Estimates for ideal, clean interfaces

estimated r²SCAN+rVV10 run on Im-3m Ta(111) on Fm-3m Al(100) finished: work of separation = 4.1 J/m²